Estimated by a model fitted to DFT

A Co interstitial adjacent to a N interstitial in zinc-blende silicon carbide was studied in ML-estimated DFT-HSE06, where its binding energy (positive if they attract) (between neutral defects) equals 2.06 eV. Re on the Al site adjacent to an O monovacancy in θ-alumina (space group #12) was studied in estimated DFT-HSE06, where its binding energy (positive if they attract) (Re_Al(-1) + v_O(0) → Re_Al–v_O(-1)) equals 1.4 eV.